Estimates, from a fitted model

For each compound: ML-estimated ionization energy [electron volts]; ML-estimated linear thermal expansion coefficient [ppm/K]
F3P | 9.17, 35.9